Cs$_{3}$GaS$_{3}$ in No. 14 by ML-r2SCAN + spin-orbit coupling → spin-splitting coefficient α$_{CB}$ 0.0000 eV Å
Rb$_{2}$SeF$_{4}$ in No. 139 by ML-r2SCAN + spin-orbit coupling → spin-splitting coefficient α$_{CB}$ 0.0000 eV Å